Machine-learning estimates, not calculations

Task: estimate the ML-predicted hybrid DFT (HSE06) result for Ca on Zr's site next to W on Zr's site in monoclinic ZrO2 (space group P21/c) (remark: shallow levels aren't counted).
Answer: (-1/-2) charge transition level above the VBM 3.97 eV

Q: What does ML-predicted hybrid DFT (HSE06) give for bromine replacing oxygen paired with zirconium replacing lanthanum (BrO–ZrLa) in hexagonal lanthanum sesquioxide (space group P3̄m1, No. 164) (remark: shallow levels aren't counted)?
A: The (+2/0) charge transition level above the VBM is 4.48 eV.